Machine-learning estimates, not calculations

ML-predicted r²SCAN+rVV10 run on orthorhombic IrSi (101) grown on hexagonal Ru (10-11) finished: work of interfacial separation = 4.76 J/m²
ML-predicted r²SCAN+rVV10 run on P6/mmm YGa2(10-11) on P21/c Pd7Se2(10-1) finished: work of interfacial separation = 2.98 J/m²
ML-predicted r²SCAN+rVV10 run on Pnma TiB(001) on Pa-3 ZnSe2(110) (remark: this method failed a lab check: work of separation) finished: work of interfacial separation = 3.35 J/m²
ML-predicted r²SCAN+rVV10 run on orthorhombic InSbS₃ (001) grown on β-Li₃Sb (111) finished: work of interfacial separation = 0.78 J/m²
ML-predicted r²SCAN+rVV10 run on cubic perovskite KMgH₃ (110) grown on rhombohedral RbLaO₂ (10-14) finished: work of interfacial separation = 0.4 J/m²
ML-predicted r²SCAN+rVV10 run on rutile-type IrO₂ (100) grown on orthorhombic perovskite NdRhO₃ (100) (remark: this method failed a lab check: work of separation) finished: work of interfacial separation = 3.35 J/m²
ML-predicted r²SCAN+rVV10 run on hexagonal Mg (10-10) grown on trigonal SrSb₂O₆ (11-20) (remark: this method failed a lab check: work of separation) finished: work of interfacial separation = 3.26 J/m²
ML-predicted r²SCAN+rVV10 run on orthorhombic WTe₂ (001) grown on orthorhombic YSi (001) finished: work of interfacial separation = 0.8 J/m²
ML-predicted r²SCAN+rVV10 run on tetragonal CuInSe₂ (101) grown on rhombohedral ZrCl₂ (0001) finished: work of interfacial separation = 0.2 J/m²
ML-predicted r²SCAN+rVV10 run on NaCl-type HoS (100) grown on tetragonal BiOBr (001) (remark: this method failed a lab check: work of separation) finished: work of interfacial separation = 0.94 J/m²
ML-predicted r²SCAN+rVV10 run on tetragonal Ta₅Si₃ (211) grown on cubic Li₂Se (111) (remark: this method failed a lab check: work of separation) finished: work of interfacial separation = 0.86 J/m²
ML-predicted r²SCAN+rVV10 run on interface between Cu (001) and Ta-terminated Ta₂B (001) (CuAl2 structure) (remark: this method has passed no lab check, and failed one on pairs that react) finished: work of separation (WoS) = 4.26 J/m²
ML-predicted r²SCAN+rVV10 run on interface between Nb (110) and MgGa₂O₄ (001) (spinel structure) (remark: this method failed a lab check: a work of adhesion's change between two substrates) finished: work of separation (WoS) = 1.61 J/m²
ML-predicted r²SCAN+rVV10 run on hexagonal C (0001) grown on orthorhombic FeAl₃Si₂ (110) finished: work of interfacial separation = 0.26 J/m²
ML-predicted r²SCAN+rVV10 run on interface between Ir (111) and Li₃PO₄ (010) (lithiophosphate structure) (remark: this method failed a lab check: a work of adhesion's change between two substrates) finished: work of separation (WoS) = 0.77 J/m²
ML-predicted r²SCAN+rVV10 run on P63/mmc Sm(0001) on Pnma Nb2C(100) finished: work of interfacial separation = 3.3 J/m²
ML-predicted r²SCAN+rVV10 run on hexagonal NbB₂ (10-11) grown on hexagonal AgCoO₂ (10-10) (remark: this method failed a lab check: work of separation) finished: work of interfacial separation = 1.43 J/m²
ML-predicted r²SCAN+rVV10 run on cubic CdSe (110) grown on hexagonal K₃Sb (0001) finished: work of interfacial separation = 0.34 J/m²
ML-predicted r²SCAN+rVV10 run on Cmcm ZrSi(010) on Cmcm NaAlF4(010) (remark: this method failed a lab check: work of separation) finished: work of interfacial separation = 0.25 J/m²
ML-predicted r²SCAN+rVV10 run on hexagonal HfB₂ (0001) grown on tetragonal LaOF (101) (remark: this method failed a lab check: work of separation) finished: work of interfacial separation = 1.72 J/m²
ML-predicted r²SCAN+rVV10 run on tetragonal CuGaTe₂ (110) grown on skutterudite IrAs₃ (110) finished: work of interfacial separation = 1.37 J/m²
ML-predicted r²SCAN+rVV10 run on Pnma CoB(210) on Pbca ZnSb(100) (remark: this method failed a lab check: work of separation) finished: work of interfacial separation = 1.87 J/m²
ML-predicted r²SCAN+rVV10 run on Fd-3m LaNi2(100) on I4/mmm In(110) finished: work of interfacial separation = 2.4 J/m²
ML-predicted r²SCAN+rVV10 run on monoclinic As₂Te₃ (001) grown on tetragonal SnO (001) finished: work of interfacial separation = 0.32 J/m²
ML-predicted r²SCAN+rVV10 run on tetragonal AlGaAs₂ (001) [zincblende (100)] grown on cubic ZnSe (100) finished: work of interfacial separation = 1.78 J/m²
ML-predicted r²SCAN+rVV10 run on cubic AlP (110) grown on orthorhombic perovskite LaCrO₃ (001) finished: work of interfacial separation = 2.25 J/m²
ML-predicted r²SCAN+rVV10 run on hexagonal HfB₂ (11-20) grown on cubic YZn (100) finished: work of interfacial separation = 3.66 J/m²
ML-predicted r²SCAN+rVV10 run on body-centered cubic Li (110) grown on Nowotny–Juza LiZnP (110) (remark: this method failed a lab check: work of separation) finished: work of interfacial separation = 1.1 J/m²
ML-predicted r²SCAN+rVV10 run on P63/mmc La(0001) on Fm-3m SrF2(111) (remark: this method failed a lab check: work of separation) finished: work of interfacial separation = 0.63 J/m²
ML-predicted r²SCAN+rVV10 run on Fm-3m Na2Se(110) on F-43m InSb(110) finished: work of interfacial separation = 0.77 J/m²
ML-predicted r²SCAN+rVV10 run on Pnma HfSi(110) on Fm-3m YB12(110) finished: work of interfacial separation = 4.03 J/m²
ML-predicted r²SCAN+rVV10 run on hexagonal CdS (0001)B grown on rhombohedral RbHoSe₂ (0001) finished: work of interfacial separation = 0.57 J/m²